Machine-learning estimates, not calculations

[surrogate r2SCAN+rVV10] film of orthorhombic LaFeO3(110) on rhombohedral CaCN2(01-12): work of separation = 0.84 J/m²
[surrogate r2SCAN+rVV10] P4/nmm ZrSiS(001) on Fm-3m LaMg3(100): work of separation = 1.33 J/m²
[surrogate r2SCAN+rVV10] film of trigonal Ta2C(0001) on β-TeO3(0001) (remark: this method failed a lab check: work of separation): work of separation = 7.59 J/m²
[surrogate r2SCAN+rVV10] Ni(001) on AlF3(11−20) (rhombohedral trifluoride structure) (remark: this method failed a lab check: a work of adhesion's change between two substrates): work of separation = 0.4 J/m²